Learned estimates of DFT results (not first-principles results):

Q: What does ML-r2SCAN+rVV10 give for Ta5VC6 (Cc)?
A: The ΔH<sub>f</sub> is -0.68 eV per atom.

Q: What does ML-r2SCAN give for NaO<sub>4</sub>Re (C2/m, #12)?
A: The ΔH<sub>f</sub> is -1.95 eV per atom.